Surrogate-model predictions

estimated r2SCAN+rVV10 predicts that P6/mmm NbB2(10-11) on top of P63/mcm Y5Ge3(10-10) has a work of separation per unit area of 3.05 J/m^2.
estimated r2SCAN+rVV10 gives Pm-3m TbZn(110) on top of Fm-3m Pt(111) a work of separation per unit area of 4.45 J/m^2.
estimated r2SCAN+rVV10 predicts that Fd-3m C(111) on I-42d SiO2(101) has a work of separation per unit area of 2.53 J/m^2.
estimated r2SCAN+rVV10 gives Pm-3n Cr3Si(111) on top of P-4m2 CdZnTe2(100) [zincblende (110)] (remark: this method failed a lab check: work of separation) a work of separation per unit area of 2.01 J/m^2.
estimated r2SCAN+rVV10 predicts that I4/mcm Cr5B3(101) on Cmcm ScGe2(010) has a work of separation per unit area of 4.37 J/m^2.
estimated r2SCAN+rVV10 gives Cmcm VB(001) on top of P-3m1 AgScSe2(10-12) (remark: this method failed a lab check: work of separation) a work of separation per unit area of 2.07 J/m^2.
estimated r2SCAN+rVV10 gives R-3m LiPb(11-20) on top of Pm-3m TaIr3(110) a work of separation per unit area of 3.17 J/m^2.
estimated r2SCAN+rVV10 gives Fd-3m LuIr2(111) on top of P-31c Ti6O(10-10) a work of separation per unit area of 5.49 J/m^2.
estimated r2SCAN+rVV10 predicts that Fd-3m Ge(100) on top of P42/mnm MnO2(100) has a work of separation per unit area of 1.75 J/m^2.
estimated r2SCAN+rVV10 predicts that I4/mmm ZrAl3(101) on top of Pm-3m SrHg(100) has a work of separation per unit area of 1.95 J/m^2.
estimated r2SCAN+rVV10 gives Pm-3m BaMoO3(100) on top of Pnma YScO3(110) (remark: this method failed a lab check: work of separation) a work of separation per unit area of 1.39 J/m^2.
estimated r2SCAN+rVV10 gives Fd-3m HfMo2(111) on top of Fm-3m Cu(100) a work of separation per unit area of 4.02 J/m^2.
estimated r2SCAN+rVV10 predicts that Pm-3m MgAg(100) on top of Pmmn Ag3Sn(001) has a work of separation per unit area of 1.68 J/m^2.
estimated r2SCAN+rVV10 gives P21 HfZrO4(001) [ferroelectric hafnia (100)] on top of Fm-3m NaI(100) a work of separation per unit area of 0.39 J/m^2.
estimated r2SCAN+rVV10 predicts that P-3m1 PdTe2(0001) on top of Pbcm PbO(100) (remark: this method failed a lab check: work of separation) has a work of separation per unit area of 0.36 J/m^2.
estimated r2SCAN+rVV10 gives P63mc CdS(0001)A on P63/mmc MoS2(0001) a work of separation per unit area of 0.28 J/m^2.
estimated r2SCAN+rVV10 predicts that P63/mmc Nd(0001) on top of R-3m Sr2NI(10-14) (remark: this method failed a lab check: work of separation) has a work of separation per unit area of 0.91 J/m^2.
estimated r2SCAN+rVV10 predicts that P63/mmc Ti2AlN(0001) on top of Pm-3m NiAl(111) has a work of separation per unit area of 4.5 J/m^2.
estimated r2SCAN+rVV10 gives R-3m PtTe(0001) on top of Amm2 La4O4Se3(100) (remark: this method failed a lab check: work of separation) a work of separation per unit area of 0.41 J/m^2.
estimated r2SCAN+rVV10 gives P-6m2 InSe(0001) on P-62m CaAgP(10-10) a work of separation per unit area of 0.66 J/m^2.
estimated r2SCAN+rVV10 gives Fm-3m HfO2(111) on top of Immm CsS(101) a work of separation per unit area of 0.29 J/m^2.
estimated r2SCAN+rVV10 gives P-62m Pd2Ge(11-21) on P63/mmc V2GaC(0001) a work of separation per unit area of 4.3 J/m^2.
estimated r2SCAN+rVV10 predicts that P213 CoSi(110) on top of I4/mmm TaNi2(112) has a work of separation per unit area of 4.39 J/m^2.
estimated r2SCAN+rVV10 gives Cu(111)/SiO2(100) (rutile structure) (remark: this method failed a lab check: a work of adhesion's change between two substrates) an interface separation energy of 0.41 J/m^2.
estimated r2SCAN+rVV10 predicts that P42/mnm IrO2(110) on top of Pm-3n V3Sn(100) has a work of separation per unit area of 4.35 J/m^2.
estimated r2SCAN+rVV10 predicts that R-3m RbErO2(0001) on top of Fddd Ag2SO4(001) has a work of separation per unit area of 0.47 J/m^2.
estimated r2SCAN+rVV10 predicts that Pnma PdGe(011) on top of C2/m AlNbO4(20-1) (remark: this method failed a lab check: work of separation) has a work of separation per unit area of 0.49 J/m^2.
estimated r2SCAN+rVV10 predicts that P63mc MoN(10-10) on top of Pm-3m TiRu(110) has a work of separation per unit area of 4.42 J/m^2.
estimated r2SCAN+rVV10 gives P-6m2 TaN(10-10) on top of Pn-3m Ag2O(100) (remark: this method failed a lab check: work of separation) a work of separation per unit area of 1.74 J/m^2.
estimated r2SCAN+rVV10 predicts that P4/mbm Hf3Si2(110) on Pnma Co2Si(001) has a work of separation per unit area of 4.86 J/m^2.
estimated r2SCAN+rVV10 gives C2/m Ga4GeO8(001) on I4/mmm Ba2ZnN2(001) a work of separation per unit area of 1.09 J/m^2.
estimated r2SCAN+rVV10 predicts that R-3m RbHoO2(10-14) on top of I41/amd ThSiO4(110) has a work of separation per unit area of 0.88 J/m^2.